crystal & symmetry & system & method & remark & transition level above valence band (0/-1) [eV] \\
\hline
Ga2GeSe & I-42d & Zn on Ga's site & ML-HSE06 & further charges may be stable & 0.19 \\
GeSe$_2$ (germanium(IV) selenide) & P2$_1$/c & Se vacancy (VSe) & ML-DD-RSH-CAM & further charges may be stable & 2.52 \\
SrRu$_2$Te$_5$ (strontium ruthenium telluride) & P-1 & In replacing Te (InTe) & ML-HSE06 & further charges may be stable & 0.29 \\
Y$_2$Mo$_3$O$_{12}$ (yttrium molybdate) & Pba2 & Ti replacing Mo (TiMo) & ML-r2SCAN with HSE06 band edges & further charges may be stable & 2.14 \\
Sr$_5$PbNb$_{36}$O$_{96}$ (strontium lead niobium oxide) & Pm & Nb vacancy (VNb) & ML-HSE06 & further charges may be stable & 1.33 \\
LiNH$_2$ (lithamide) & I-4 & native N interstitial (N$_{i}$) & ML-r2SCAN with HSE06 band edges & further charges may be stable & 3.02 \\
Sr2Al2O5 & Ima2 & C on O's site & ML-HSE06 & further charges may be stable & 2.59 \\
Tb2Ti2O5Se2 & I4/mmm & Tb on Ti's site & ML-r2SCAN with HSE06 band edges & further charges may be stable; 4f levels left out & 0.00 \\
BaGa2SiAs4 & I-42m & K on Ba's site & ML-DD-RSH-CAM & further charges may be stable & 0.01 \\
Ge5Si11 & P1 & Pd on Ge's site & ML-DD-RSH-CAM & further charges may be stable & 0.66 \\
C$_9$H$_7$RhCo$_2$ & P2$_1$2$_1$2 & H vacancy (VH) & ML-r2SCAN+rVV10 with HSE06 band edges & further charges may be stable & 1.84 \\
BaPb$_2$F$_6$ (barium lead fluoride) & I4/mmm & F vacancy (VF) & ML-DD-RSH-CAM & further charges may be stable & 6.36 \\
Bi$_2$Mg$_4$O$_9$ (bismuth magnesium oxide) & P-3c1 & N replacing O (NO) & ML-HSE06 & further charges may be stable & 2.21 \\
RaAgSb (radium silver antimonide) & P6$_3$/mmc & Cr replacing Sb (CrSb) & ML-HSE06 & further charges may be stable & 0.15 \\
SrCa$_3$Ge$_2$ (strontium calcium germanide) & Pmc2$_1$ & vanadium replacing Ge & ML-HSE06 & further charges may be stable & 0.60 \\
Bi$_2$O$_3$ (bismuth trioxide) & Pccn & Cl replacing O (ClO) & ML-HSE06 & further charges may be stable & 2.88 \\